MgSbSn2 (P2_1/m, No. 11) was studied in ML-r2SCAN+rVV10, where its imaginary part of the dielectric constant due to interband transitions at 1 eV equals 38.